Calculated results with some random noise added

crystal & symmetry & system & theory & remark & result \\
\hline
Si & No. 227 & $\mathrm{V_{Si}}$-mediated $\mathrm{Al_{Si}}$ diffusion, diamond-cubic, singly negative & approximate r2SCAN meta-GGA & In r2SCAN, at the lowest form, the triplet lies only +0.06 eV from the closed shell before it relaxes, and it has a path only in the smaller cell & migration barrier (in all three dimensions) 1.55 eV \\
sapphire (Al$_{2}$O$_{3}$) & - & chlorine incorporated on the oxygen sublattice neighboring an aluminum-site vacancy & approximate HSE06 hybrid DFT & Cl_O–v_Al can rearrange into a lower defect; v_Al can rearrange into a lower defect & binding energy (positive if they attract) (Fermi level at mid-gap) 2.46 eV \\
hexagonal GaN & - & carbon incorporated on the gallium sublattice neighboring sulfur incorporated on the nitrogen sublattice & approximate HSE06 hybrid DFT & the host may rearrange around C_Ga–S_N(0) & transition level below conduction band (+1/0) 0.36 eV \\
HfZrO4 & Pc & Mg on Hf's site next to Ta on Hf's site, an ordered alloy & approximate HSE06 hybrid DFT & some electrons of Mg_Hf–Ta_Hf(-5) may be the host's own; Mg_Hf–Ta_Hf(-5) may not be converged & transition level above valence band (-2/-5) 5.67 eV \\
2H-AlN & - & zinc incorporated on the aluminum sublattice neighboring a nitrogen-site vacancy & approximate HSE06 hybrid DFT & - & binding energy (positive if they attract) (Zn_Al(-1) + v_N(0) → Zn_Al–v_N(-1)) 0.8 eV \\
HfO2 & Pca21 & C on O's site next to a vacancy of O & approximate HSE06 hybrid DFT & the host may rearrange around C_O–v_O(+6); C_O–v_O(+6) may not be converged & transition level above valence band (+6/+3) 2.89 eV \\
h-BN & - & carbon incorporated on the boron sublattice neighboring a boron-site vacancy & approximate HSE06 hybrid DFT & v_B can rearrange into a lower defect & binding energy (positive if they attract) (C_B(0) + v_B(-2) → C_B–v_B(-2)) 2.52 eV \\
β-Ga2O3 & C2/m & Zn on Ga's site next to interstitial Li & approximate HSE06 hybrid DFT & - & transition level above valence band (+1/0) 0.41 eV \\
4H-SiC & P63mc & F on C's site next to Ti on Si's site & approximate HSE06 hybrid DFT & - & binding energy (positive if they attract) (F_C(0) + Ti_Si(-1) → F_C–Ti_Si(-1)) 2.5 eV \\
2H-WS$_{2}$ & - & tungsten-site vacancy neighboring an interstitial hydrogen atom & approximate HSE06 hybrid DFT & v_W–H_i(-3) may not be converged; at or just beyond a band edge in HSE06 & transition level above valence band (-2/-3) 1.85 eV \\
B4 ZnO & - & aluminum incorporated on the zinc sublattice neighboring a zinc-site vacancy & approximate HSE06 hybrid DFT & - & transition level above valence band (+1/0) 0.49 eV \\
MoS$_{2}$ & No. 194 & interstitial zirconium ($\mathrm{Zr_{i}}$) diffusion, bulk 2H, net charge 0 & approximate r2SCAN meta-GGA & In r2SCAN a form with the displaced host atom further from the guest, or the host further rearranged, lies up to 0.3 eV below the lowest compact form & migration barrier (within the (0 0 1) plane) 0.87 eV \\
bixbyite In$_{2}$O$_{3}$ & - & magnesium incorporated on the indium sublattice neighboring an indium-site vacancy & approximate HSE06 hybrid DFT & Mg_In–v_In(-4) may not be converged & binding energy (positive if they attract) (Mg_In(-1) + v_In(-3) → Mg_In–v_In(-4)) -1.02 eV \\
GaAs & F-43m & Ti migration by the vacancy mechanism, zinc-blende, on Ga's site, paired with a vacancy of Ga, charge -2 & approximate r2SCAN meta-GGA & - & migration barrier (in all three dimensions) 1.98 eV \\
α-quartz SiO$_{2}$ & No. 154 & nitrogen incorporated on the oxygen sublattice neighboring an interstitial copper atom & approximate HSE06 hybrid DFT & the host may rearrange around N_O–Cu_i(-2); the host may rearrange around Cu_i(-1) & binding energy (positive if they attract) (N_O(-1) + Cu_i(-1) → N_O–Cu_i(-2)) 0.04 eV \\
beta-Si$_{3}$N$_{4}$ & No. 176 & magnesium incorporated on the silicon sublattice neighboring phosphorus incorporated on the silicon sublattice & approximate HSE06 hybrid DFT & - & transition level above valence band (0/-1) 0.59 eV \\
monoclinic ZrO$_{2}$ & No. 14 & titanium incorporated on the zirconium sublattice neighboring yttrium incorporated on the zirconium sublattice & approximate HSE06 hybrid DFT & the host may rearrange around Ti_Zr–Y_Zr(+1) & transition level above valence band (+1/0) 0.28 eV \\
CaF$_{2}$ & No. 225 & calcium-site vacancy neighboring an interstitial hydrogen atom & approximate HSE06 hybrid DFT & the host may rearrange around v_Ca(0) & binding energy (positive if they attract) (between neutral defects) 6.34 eV \\
rutile TiO$_{2}$ & - & magnesium incorporated on the titanium sublattice neighboring an oxygen-site vacancy & approximate HSE06 hybrid DFT & sensitive to the host's soft mode & binding energy (positive if they attract) (Mg_Ti(-2) + v_O(+1) → Mg_Ti–v_O(-1)) 0.06 eV \\
bixbyite Y$_{2}$O$_{3}$ & - & silicon incorporated on the yttrium sublattice neighboring an interstitial hydrogen atom & approximate HSE06 hybrid DFT & Si_Y–H_i(-2) has rearranged away from the named sites & transition level above valence band (0/-2) 5.8 eV \\
HfSiO4 & I41/amd & N on O's site next to P on Si's site & approximate HSE06 hybrid DFT & N_O–P_Si(-4) has rearranged away from the named sites; some electrons of N_O–P_Si(-4) may be the host's own & transition level above valence band (-2/-4) 6.55 eV \\
ZrSiO4 & I41/amd & Y on Zr's site next to Y on Zr's site & approximate HSE06 hybrid DFT & - & binding energy (positive if they attract) (Fermi level at mid-gap) -0.25 eV \\